Machine-learning estimates, not calculations

With ML-estimated r2SCAN+rVV10, we obtain for a Na₂Se(111)/TlInSe₂(100) junction a work of separation of 0.23 J/m².
Calculations on a TiAl(110)/W₂B(211) junction with ML-estimated r2SCAN+rVV10 yield a work of separation of 4.39 J/m².
Calculations on a CoSi₂(111)/RuAl(111) junction with ML-estimated r2SCAN+rVV10 yield a work of separation of 5.01 J/m².
Calculations on an YF₃(010)/BaZrN₂(001) junction with ML-estimated r2SCAN+rVV10 yield a work of separation of 0.45 J/m².
With ML-estimated r2SCAN+rVV10, we obtain for a Ta₃B₂(100)/AgInSe₂(101) junction (remark: this method failed a lab check: work of separation) a work of separation of 2.52 J/m².
Calculations on a Nb₃Se₄(10-10)/Ni₂B(110) junction with ML-estimated r2SCAN+rVV10 yield a work of separation of 2.01 J/m².
With ML-estimated r2SCAN+rVV10, we obtain for a LiPb(01-12)/ScB₂(10-11) junction a work of separation of 1.67 J/m².
Calculations on a BaSnO₃(110)/NaCl(110) junction with ML-estimated r2SCAN+rVV10 yield a work of separation of 0.98 J/m².